# A fitted model's guesses for possibly hypothetical materials (not calculations)

ML-r2SCAN with hybrid band edges gives amorphous Al0.7Zn0.3O1.16N0.13 on GaN (remark: a learned potential made the glass; this method failed a lab check) a conduction-band offset ΔE_c (Al0.7Zn0.3O1.16N0.13 minus GaN) of 1.49 eV. ML-r2SCAN with hybrid band edges predicts that an a-DyHoO3 gate dielectric on gallium nitride (remark: a learned potential made the glass; this method failed a lab check; 4f levels left out) has a conduction-band offset ΔE_c (DyHoO3 minus GaN) of 1.26 eV. ML-r2SCAN with hybrid band edges gives an a-Sc0.9B0.1O1.5 gate dielectric on 1L-WSe2 (remark: a learned potential made the glass; this method failed a lab check) a conduction-band offset ΔE_c (Sc0.9B0.1O1.5 minus WSe2) of 2.02 eV. ML-r2SCAN with hybrid band edges predicts that an a-Sr2Ta2O7 gate dielectric on gallium nitride (remark: a learned potential made the glass; this method failed a lab check) has a conduction-band offset ΔE_c (Sr2Ta2O7 minus GaN) of 1.87 eV. ML-r2SCAN with hybrid band edges predicts that an a-Zr0.6Ge0.4O2 gate dielectric on gallium nitride (remark: a learned potential made the glass; this method failed a lab check) has a conduction-band offset ΔE_c (Zr0.6Ge0.4O2 minus GaN) of 1.58 eV. ML-r2SCAN with hybrid band edges gives amorphous Hf0.6Al0.4O1.8 on Ge (remark: a learned potential made the glass; this method failed a lab check) a conduction-band offset ΔE_c (Hf0.6Al0.4O1.8 minus Ge) of 2.87 eV. ML-r2SCAN with hybrid band edges predicts that an a-Al0.7P0.3O1.31N0.33 gate dielectric on Si3Ge (remark: a learned potential made the glass; this method failed a lab check) has a conduction-band offset ΔE_c (Al0.7P0.3O1.31N0.33 minus Si3Ge) of 2.36 eV. ML-r2SCAN with hybrid band edges, after melting in r2SCAN predicts that amorphous Al2O3 on Si (remark: this method failed a lab check) has a conduction-band offset ΔE_c (Al2O3 minus Si) of 1.56 eV. ML-r2SCAN with hybrid band edges gives amorphous Ta0.7Tm0.3S2.2 on 4H-SiC (remark: a learned potential made the glass; this method failed a lab check; 4f levels left out) a conduction-band offset ΔE_c (Ta0.7Tm0.3S2.2 minus 4H-SiC) of 0.24 eV. ML-r2SCAN with hybrid band edges predicts that an a-Nb0.7Hf0.3O2.35 gate dielectric on gallium nitride (remark: a learned potential made the glass; this method failed a lab check) has a conduction-band offset ΔE_c (Nb0.7Hf0.3O2.35 minus GaN) of 0.93 eV. ML-r2SCAN with hybrid band edges predicts that amorphous La0.7Hf0.3O1.65 on GaAs (remark: a learned potential made the glass; this method failed a lab check) has a conduction-band offset ΔE_c (La0.7Hf0.3O1.65 minus GaAs) of 2.06 eV. ML-r2SCAN with hybrid band edges gives amorphous In1O1.09N0.27 on GaN (remark: a learned potential made the glass; this method failed a lab check) a conduction-band offset ΔE_c (In1O1.09N0.27 minus GaN) of -1.59 eV. ML-r2SCAN with hybrid band edges predicts that an a-As0.7Al0.3O2.2 gate dielectric on gallium nitride (remark: a learned potential made the glass; this method failed a lab check) has a conduction-band offset ΔE_c (As0.7Al0.3O2.2 minus GaN) of 1.88 eV. ML-r2SCAN with hybrid band edges predicts that an a-AlGaO3 gate dielectric on gallium nitride (remark: a learned potential made the glass; this method failed a lab check) has a conduction-band offset ΔE_c (AlGaO3 minus GaN) of 1.33 eV. ML-r2SCAN with hybrid band edges predicts that an a-B2Ti2O7 gate dielectric on AlGaAs2 (remark: a learned potential made the glass; this method failed a lab check) has a conduction-band offset ΔE_c (B2Ti2O7 minus AlGaAs2) of 0.33 eV. ML-r2SCAN with hybrid band edges predicts that an a-Y0.9Al0.1O1.29N0.14 gate dielectric on gallium phosphide (remark: a learned potential made the glass; this method failed a lab check) has a conduction-band offset ΔE_c (Y0.9Al0.1O1.29N0.14 minus GaP) of 1.13 eV.